Surrogate-model predictions

crystal	symmetry	system	theory	remark	result
baddeleyite-type HfO2	-	Ba-N pair (Ba_Hf–N_i)	ML-estimated HSE06	-	binding energy (positive if they attract) (Ba_Hf(-1) + N_i(+2) → Ba_Hf–N_i(+1)) 1.99 eV
4H-SiC	P6_3mc	F-Ni pair (F_i–Ni_i)	ML-predicted HSE06	shallow levels aren't counted	transition level above valence band (0/-1) 1.64 eV